Task: estimate the ML-r2SCAN+rVV10 result for PAsSe3 (No. 62).
Answer: predicted bandgap volume deformation potential αV 0.6 eV

Q: What does ML-r2SCAN give for TeLaGaMn (No. 216)?
A: The solar absorptivity of the opaque material is 49 %.